About these data: all values are estimated by a machine-learned model of the named method and are neither calculated nor measured. Some random noise has been added.

Here the pair stabilization energy (energy saved by combining two neutral defects into a neutral complex) for the nearest-neighbour configuration of the Ag_Cu substitutional defect and substitutional P on the O site in cuprite Cu2O is given by ML-HSE06 as -0.1 eV.
With ML-HSE06, the pair binding strength (energy by which the neutral pair lies below its separate neutral constituents) for wurtzite BeO in which an empty O lattice site has captured an interstitial Cr atom is about 3.2 eV.
Checked the ML-HSE06 defect-defect binding energy for substitutional C on the As site and one Au atom in an interstitial position side by side in AlAs (F-43m) (remark: all defects neutral) and got 0.90 eV.
Turning to the Co interstitial in the first coordination shell of Si substituting for O in HfO2 (P21/c) (remark: all defects neutral), the ML-HSE06 defect-pair binding energy amounts to 3.2 eV.
At the ML-HSE06 level, the neutral-pair binding energy (positive when the pair is more stable than its separate neutral parts) for a vacant Mo site adjacent to substitutional Co on the Mo site in MoS2 (P63/mmc) is 0.9 eV.
Q: What is the ML-HSE06 pairing energy (isolated neutral defects minus neutral pair, positive if bound) for substitutional Cl on the O site and interstitial Zn side by side in rutile GeO2? A: about -0.6 eV.
Note on a pair of adjacent defects in HfO2 (Pca21) comprising the B interstitial and the Sc-on-Hf substitution: pairing energy (isolated neutral defects minus neutral pair, positive if bound) with ML-HSE06 is 5.8 eV.
The ML-HSE06 result for the pair binding strength (energy by which the neutral pair lies below its separate neutral constituents) of a single Ni interstitial and a single Zn interstitial on neighbouring sites in bixbyite Sc2O3 is 1.08 eV.
Property: neutral-pair binding energy; system: a pair of adjacent defects in zinc-blende AlAs comprising the Co interstitial and the Br_As substitutional defect; ML-HSE06 value: about 0.53 eV.
The ML-HSE06 functional places the complex binding energy (sum of the two neutral formation energies minus that of the neutral pair) for S at a site normally held by N immediately neighbouring an interstitial Co atom in bulk hexagonal BN at about 1.4 eV.
The ML-HSE06 prediction for the neutral complex binding energy of the nearest-neighbour pair of a single B atom replacing Be and Co occupying one Be site in wurtzite BeO is 2.1 eV.
Going by ML-HSE06, the neutral complex binding energy for a complex of an interstitial Na atom and P substituting for Zr at nearest-neighbour separation in ZrSiO4 should be 3.2 eV.
The ML-HSE06 binding energy (separated minus paired, all defects neutral) for the Sc_Zn substitutional defect immediately neighbouring a single Sc atom replacing Zn in ZnTe (F-43m) is 0.8 eV.
